| compound | symmetry | functional | result |
|---|---|---|---|
| CsLi2Bi intermetallic | #6 | ML-r2SCAN+rVV10 | estimated band gap with spin-orbit coupling 0.39 eV |
| NSc3Se | #63 | ML-DFT (r2SCAN) | interband ε2 (0.75 eV) 22.4 |